| compound | space group | method | elastic constant (C33) [GPa] |
|---|---|---|---|
| Ta4Ti6Nb9V6Si15 | Cm | ML-r2SCAN | 360 |
| zinc beryllium oxide (ZnBeO2) | P-4m2 | ML-r2SCAN | 248 |
| CaPd2CuSn intermetallic | P4/nmm | ML-r2SCAN | 126 |
| Ti6Co2La intermetallic | P-3m1 | ML-r2SCAN | 139 |
| SrPd3 intermetallic | R-3m | ML-r2SCAN | 180 |
| Ti3VMn2 intermetallic | P4/mmm | ML-r2SCAN | 147 |
| MoSiP2S | P3m1 | ML-r2SCAN+rVV10 and r2SCAN | 43 |
| K2Np3Se8 | C2/m | ML-r2SCAN+U | 45 |
| cadmium palladium oxide (CdPdO2) | I-42d | ML-r2SCAN+U | 136 |
| HfCuGa2 intermetallic | R-3m | ML-r2SCAN | 227 |
| ordered GaSi1.5Ge4.5Au | Pm | ML-r2SCAN | 143 |
| AuTiAsO5 | C2/c | ML-r2SCAN | 196 |